Estimates from a network trained on simulations for real and hypothetical materials (not simulated directly).

When EuNaBO<sub>3</sub> (No. 12) is calculated with ML-r2SCAN shifted to the HSE06 gap, the direct absorption at 589 nm is 0.1 per μm. We ran ML-r2SCAN+rVV10 with HSE06 band edges on Pnma Ni2Ge(101) on P63/mmc InSe(0001) (remark: this method failed a lab check) and found that its hole barrier is 1.11 eV. We ran ML-DFT (r2SCAN) on S<sub>2</sub>Rh<sub>5</sub>GaB<sub>2</sub> (No. 127) and found that its states at the Fermi level is 0.359 per eV per atom. When Mn<sub>2</sub>CSb (No. 62) is calculated with ML-DFT (r2SCAN), the lead of parallel spins over the best other order is -92 meV per magnetic atom. When titanium niobium oxide (No. 160) is calculated with ML-DFT (r2SCAN), the elastic constant (C12) is 139 GPa. We ran ML-r2SCAN + spin-orbit coupling on Tl2ZnInBr6Cl (C2/m) and found that its conduction spin splitting coefficient α is 0.0000 eV Å. We ran ML-r2SCAN+rVV10 and r2SCAN on cesium telluride (No. 225) and found that its strongest infrared line's intensity is 137 km/mol. When Ba3BiAs (Pmmn) (at 300 K) is calculated with ML-r2SCAN+rVV10, the heat capacity weighted anharmonic linewidth percent of frequency is 4.82.